crystal; symmetry; case; functional; remark; result
MgI2(0001) covered by YPt2(111); -; -; ML-r²SCAN+rVV10; this method failed a lab check; interfacial work of separation 0.46 J m-2
AgBr(110) grown on La2SiO5(10-1); -; -; ML-r²SCAN+rVV10 with HSE06 band edges; -; valence band lineup (AgBr measured from La2SiO5) 1.40 eV
Nb4InSb2Te; P-6m2; -; ML-DFT-r2SCAN; -; bare plasma frequency ωpl 2.91 eV
Sr2Zn2CdTeS4; P3m1; P_S defect; ML-DFT-HSE06; further charges may be stable; charge-state transition level (0/1−) referenced to the VBM 0.06 eV
Cs3As4SBr6F7; P1; -; ML-DFT-HSE06; -; electronic contribution to the dielectric constant 2.85
NaUCl6; C2/m; -; ML-r²SCAN+rVV10; -; hole effective mass 20.1 m_0
Gd(NO3)3·6H2O; P-1; (11-1) face; ML-r²SCAN+rVV10; -; surface energy σ 0.32 J m-2
BeO(11-20) covered by trigonal GeO2(10-11); -; -; ML-r²SCAN+rVV10; this method failed a lab check; interfacial work of separation 1.38 J m-2
non-crystalline Si-Hf-La-O (cation ratio Si:Hf:La = 49:29:22); -; -; ML-r²SCAN+rVV10; a learned potential made the glass; density 5.23 g/cm^3
Be3TeSe2; Cc; -; ML-HSEsol; without LO-TO splitting; highest phonon wavenumber at q = 0 (without LO–TO splitting) 583 1/cm
Ga0.3125In0.6875As/Al0.9375In0.0625As on GaSb(001); -; -; ML-HSE06+SOC; this method failed a lab check; conduction band lineup (In0.0625Al0.9375As measured from In0.6875Ga0.3125As) 0.84 eV
non-crystalline Fe-B-P (23 at.% B and 17 at.% P, balance Fe); -; -; ML-DFT-r2SCAN; a learned potential made the glass; density 6.65 g/cm^3
Rb8Li8Mg7MoO16; P1; (01-1) face; ML-r²SCAN+rVV10; -; surface energy σ 0.51 J m-2
Cs2AmF6; P-3m1; (01-11) face; ML-DFT-r2SCAN; -; IP 5.81 eV
Ru3Al2Si4; P2221; -; ML-DFT-r2SCAN; -; predicted bandgap 0.17 eV
Ag2Cu(SeO3)2; C2/m; -; ML-r²SCAN+U; -; hole effective mass 4.5 m_0